These calculated values have been blurred a little, so none is exact.

The (+1/+3) CTL above the VBM that approximate HSE06 assigns to V_As in zinc-blende AlAs is 0.2 eV.
For the (Zr_Ga–V_Ga) defect complex in monoclinic Ga₂O₃ (remark: Zr_Ga–v_Ga can rearrange into a lower defect), the (-2/0) CTL above the VBM at the approximate r2SCAN level of theory is 0.7 eV.
For the (Ge_Y–N_O) defect complex in bixbyite Y₂O₃, approximate PBE0 gives the (+1/+3) CTL above the VBM as 2.49 eV.
This section concerns the (B_Mg–Ti_Mg) defect complex in periclase (MgO) (remark: B_Mg–Ti_Mg can rearrange into a lower defect), whose (+1/+2) CTL above the VBM in approximate PBE0 is about 4.99 eV.
What does approximate HSE06 give for the (-3/-1) CTL above the VBM of the (Ga_Hf–Sr_Hf) defect complex in ordered Hf₀.₅Zr₀.₅O₂ (Pc, chemically ordered alloy) (remark: the host may rearrange around Ga_Hf–Sr_Hf(-1))? 1.74 eV.
For the (0/+2) CTL above the VBM for the (Ge_Al–Si_Al) defect complex in 2H-AlN, the approximate PBE0 value is about 4.49 eV.
[approximate PBE0] The (0/+1) CTL above the VBM for the (O_N–Si_B) defect complex in hexagonal BN is 2.62 eV.
Next is the (Li_Ga–V_N) defect complex in hexagonal GaN, where approximate r2SCAN puts the (-1/+1) CTL above the VBM at about 0.10 eV.
Within the approximate PBE0 approximation, the (+4/+5) CTL above the VBM for the (C_O–F_O) defect complex in HfO₂ (Pca2₁) (remark: the host may rearrange around C_O–F_O(+5); C_O–F_O(+5) may not be converged) takes the value about 2.61 eV.
With approximate HSE06, the (+3/+5) CTL above the VBM for the (C_O–N_O) defect complex in bixbyite In₂O₃ (Ia3̄) (remark: C_O–N_O(+5) may not be converged) is 1.84 eV.
For the (Ge_Si–Zn_Si) defect complex in Si-I, we find the approximate r2SCAN (-1/0) CTL above the VBM to be 0.4 eV.
Approximate r2SCAN puts the (-3/0) CTL above the VBM for the (C_P–V_In) defect complex in ZB InP (remark: C_P–v_In(0) can rearrange into a lower defect; C_P–v_In can rearrange into a lower defect) at about 0.92 eV.
We report the approximate r2SCAN (-1/+1) CTL above the VBM for Hᵢ in alpha-Al₂O₃ as 4.5 eV.
The approximate PBE0 value of the (-3/-2) CTL above the VBM for the (W_Hf–V_O) defect complex in monoclinic HfO₂ (remark: some electrons of W_Hf–v_O(-3) may be the host's own) is about 5.80 eV.
System: the (Be_Al–Zn_Al) defect complex in wurtzite AlN; functional: approximate HSE06; (-1/0) CTL above the VBM: about 0.1 eV.
Approximate PBE0 (-1/0) CTL above the VBM for N on O's site next to S on O's site in wurtzite ZnO (P63mc) (remark: N_O–S_O can rearrange into a lower defect): 2.52 eV.
The (+1/+2) CTL above the VBM that approximate PBE0 assigns to the (Ge_Zr–Nb_Zr) defect complex in monoclinic ZrO₂ is about 0.62 eV.
